Q: What does ML-r2SCAN, averaged at 300 K, over all directions give for Nd3B5O12 (Pnma)?
A: The ⟨mh*⟩ is 6.1 mₑ.

Task: estimate the ML-r2SCAN meta-GGA result for a film of CuGa2 on germanium(111).
Answer: energy per unit interface area 0.60 J m-2

Q: What does ML-HSE06 hybrid DFT give for SrCu4Bi (F-43m)?
A: The predicted Eg is 0.00 eV.

Q: What does ML-HSE06 hybrid DFT give for As substituting for C in In2CF2 (P-3m1) (remark: further charges may be stable)?
A: The ε(+1/0) − Ev is 1.68 eV.

Q: What does ML-r2SCAN meta-GGA give for Te in Ni at 450 K?
A: The Gibbs free energy of grain boundary segregation is -0.94 eV.

Task: estimate the ML-DD-RSH-CAM result for interstitial H in Al2TiO5 (Cmcm) (remark: further charges may be stable).
Answer: ε(0/-1) − Ev 5.56 eV

Q: What does ML-r2SCAN meta-GGA give for a stack with a mixed oxide of lithium (50%) and ytterbium (50%) between amorphous SiO2 and amorphous HfO2 (remark: a learned potential made the glass; this method failed a lab check; the HfO2 is largely crystalline)?
A: The threshold voltage shift is -0.653 V.

Q: What does ML-r2SCAN meta-GGA give for Mg2PtGe (P21/m)?
A: The ωp is 5.12 eV.

Task: estimate the ML-r2SCAN+rVV10 result for Si16H16CaO5S (P1).
Answer: electron band mass 1.61 mₑ

Q: What does ML-r2SCAN+U give for V3As2WO12 (Pmmm)?
A: The modulus of rigidity (G) is 91 GPa.

Task: estimate the ML-r2SCAN and r2SCAN+rVV10 result for Na2AsAuF4 (C2).
Answer: low-frequency dielectric constant 6.9

Task: estimate the ML-HSE06 hybrid DFT result for the (301) surface of Ba2ScAlO5 (Pnma) (from the bulk band edges).
Answer: ionization potential (IP) 5.73 eV

Q: What does ML-r2SCAN meta-GGA give for the Mg_Ca + Ca_Mg antisite pair in CaMg2N2 (P-3m1) (charge: 0)?
A: The formation energy of a close antisite pair is 2.20 eV.

Q: What does ML-r2SCAN meta-GGA give for a (001)-oriented LaBi3Se6 surface (P21/m)?
A: The energy of adsorption of NH3 (r²SCAN meta-GGA) is -0.81 eV.

Task: estimate the ML-r2SCAN+rVV10 with HSE06 band edges result for thorium(IV) nitride (0001) [R-3m]/zirconia(001) [P42/nmc].
Answer: valence band offset ΔEv (positive if lower in ZrO2) 3.08 eV

Q: What does ML-r2SCAN+U+rVV10 give for Sr6Sc2FeO9F3 (P1) (remark: without LO-TO splitting)?
A: The highest-frequency Γ mode without LO–TO splitting is 668 cm-1.

Task: estimate the ML-r2SCAN meta-GGA result for MgZnCd2S2O2 (P-1).
Answer: effective mass (holes) 1.14 mₑ

Q: What does ML-r2SCAN meta-GGA give for amorphous iron-niobium-tellurium (64 at.% Fe, 15 at.% Nb and 21 at.% Te) (remark: a learned potential made the glass; the modulus is about 15% above a fully relaxed glass's)?
A: The modulus of elasticity is 84 GPa.

Q: What does ML-RPBE give for the (101) surface of La2Pd2In (P4/mbm)?
A: The RPBE Ead(HCOO) is -2.77 eV.

Task: estimate the ML-r2SCAN+rVV10 result for Al2Ga2SnH9Au (Pcca).
Answer: electron band mass 0.51 mₑ

Q: What does ML-r2SCAN+rVV10 give for Rh6Al2N (Fm-3m)?
A: The modulus of rigidity (G) is 110 GPa.

Task: estimate the ML-r2SCAN+rVV10 with HSE06 band edges result for Te vacancy in RhGeTe3 (R-3) (remark: further charges may be stable).
Answer: ε(0/-1) − Ev 0.42 eV

Q: What does ML-r2SCAN with HSE06 band edges give for an O self-interstitial in ZnZrO3 (R-3) (in the growth that favours it most) (remark: further charges may be stable)?
A: The ΔHf (EF = E_VBM + Eg/2) is 2.18 eV.

Q: What does ML-r2SCAN meta-GGA give for iron-silicon-boron glass (63 at.% Fe, 7 at.% Si and 30 at.% B) (remark: a learned potential made the glass)?
A: The volumetric mass density is 6.87 g cm⁻³.

Q: What does ML-r2SCAN+rVV10 give for a (101)-oriented MgZnGa surface (Pnma)?
A: The work function is 3.90 eV.

Q: What does ML-r2SCAN+rVV10 with HSE06 band edges give for Pbca PdS2(001) on R-3m Ba3V2O8(0001)?
A: The valence band offset ΔEv (positive if lower in Ba3V2O8) is 0.64 eV.

Task: estimate the ML-r2SCAN meta-GGA result for the (211) surface of Y2CuSi2 (P4/mbm).
Answer: work function 3.55 eV

Q: What does ML-r2SCAN meta-GGA give for a (010)-oriented Y3Cr4Si4 surface (Immm)?
A: The work function is 3.70 eV.

Task: estimate the ML-r2SCAN with HSE06 band edges result for Mg substituting for Na in Na3TaO4 (C2/c) (in the growth that favours it most) (remark: further charges may be stable).
Answer: ΔHf (EF = E_VBM + Eg/2) -0.72 eV

Q: What does ML-r2SCAN+rVV10 with HSE06 band edges give for single-layer zirconium trisulfide contacted by Ti2CCl2 (remark: this method failed a lab check)?
A: The electron Schottky barrier is 0.23 eV.

Q: What does ML-r2SCAN meta-GGA give for a (010)-oriented Ni6PtO8 surface (Immm)?
A: The specific surface energy is 1.29 J m-2.

Q: What does ML-r2SCAN+rVV10 give for praseodymium(0001) [P63/mmc] grown on sodium(111) [Im-3m] (remark: this method failed a lab check)?
A: The work of separation W_sep is 0.91 J m-2.